# ML estimates (not calculations)

With ML-r2SCAN+rVV10 with HSE06 band edges, we obtain for P63/mmc Ti(0001) on Pnma SrCaSn(100), fit 3 (remark: this method failed a lab check) an electron barrier of 0.07 eV.
With an ML model of a dielectric-dependent hybrid with spin–orbit coupling, we obtain for a Sr0.5Ca0.5Zr0.25Ti0.75O3/LaY0.5Al0.5O3 heterostructure, (001) orientation, at the in-plane lattice constant of SrTiO3 (remark: this method failed a lab check) an electron barrier from the first layer into the second of 2.92 eV.
With ML-r2SCAN+U+rVV10, we obtain for monoclinic MnBr4 (P2/c) a mean electron mass of 1.84 electron masses.
Calculations on the Td-MoTe2/ML WSi2N4 junction with ML-r2SCAN+rVV10 yield a unrelaxed work of separation of 0.27 J/m².
With ML-PBEsol with spin–orbit coupling, we obtain for tetragonal CuHg28Au3 (P4/mmm) a resistivity at 300 K of 33.4 μΩ cm.
Calculations on SrZn2Al (P4/mmm) with ML-DFT (PBEsol) yield a shear modulus of 27.0 GPa.
Calculations on a sulfur-on-gallium antisite (S(Ga)) in monoclinic Na2PaGa2S6 (C2/c) with ML-HSE06 hybrid DFT (remark: further charges may be stable) yield a transition level above valence band (0/-1) of 0.97 eV.
Calculations on orthorhombic Tl2SnHfO6 (Ibca) with ML-r2SCAN+U, without spin-orbit coupling, over all directions yield a mean electron mass of 0.51 electron masses.
With ML-r2SCAN meta-GGA, we obtain for tetragonal Ca4MgF10 (I4/m) (T/K = 300) an isotopically pure lattice thermal conductivity of 4.4 W/(m K).
Calculations on trigonal GaGeS (P-3m1) with ML-r2SCAN and r2SCAN+rVV10 yield a static permittivity of 10.3.
Calculations on orthorhombic Ba2PN3 (Cmce) with ML-r2SCAN meta-GGA yield an electronic permittivity of 5.34.
Calculations on Cmcm ZrSi(001) on Cmcm Ta3N5(001), fit 2 with ML-r2SCAN+rVV10 (remark: this method failed a lab check) yield a work of separation of 2.55 J/m².
With ML-r2SCAN meta-GGA, we obtain for triclinic Zn2Sn3Ga4 (P-1) an energy of formation of 0.11 eV per atom.
With ML-r2SCAN meta-GGA, we obtain for the monoclinic RhCu2 (111) surface (Cm) a work function of 4.85 eV.
With ML-r2SCAN meta-GGA, we obtain for a-SiO2/a-HfO2 (oxide layer: 50% Ba + 50% Sr, 10.9×10¹⁴ cations/cm²) (remark: a learned potential made the glass; this method failed a lab check; the HfO2 is largely crystalline) a threshold shift of -1.289 V.
With ML-r2SCAN meta-GGA, we obtain for tetragonal ScPd14Cu (P4/mmm) a shear modulus of 51 GPa.
With ML-r2SCAN meta-GGA, we obtain for the tetragonal SrPd2Al5 (116) surface (I4/mmm) a work function of 3.75 eV.
Calculations on amorphous Nb0.63Ba0.19Hf0.12Zr0.06O2.125 with ML-r2SCAN+rVV10 (remark: a learned potential made the glass) yield a density of 5.19 g/cm³.
With ML-r2SCAN with HSE06 band edges, we obtain for lithium at an interstitial site (Li(i)) in orthorhombic ordered In0.5Ga0.5N (Pmc21) (remark: further charges may be stable) a transition level above valence band (+1/0) of 1.57 eV.
With ML-r2SCAN+U, we obtain for rhombohedral U2Mn3Be4InBi2O18 (R-3) a hole mass of 7.5 m_e.
Calculations on the triclinic K2Te2O7 (121) surface (P-1) (from the bulk band edges) with ML-r2SCAN meta-GGA yield an ionization potential of 7.11 eV.
Calculations on the orthorhombic Hf2SiN4 (116) surface (Pmma) with ML-r2SCAN meta-GGA yield a surface energy of 1.48 J/m².
Calculations on Hf4Zr2N6O3 (R-3) with ML-r2SCAN meta-GGA yield a static permittivity of 28.2.
With ML-r2SCAN meta-GGA, we obtain for monoclinic Ba3Pb2(BO3)3F (P21/m) a bulk modulus of 50.7 GPa.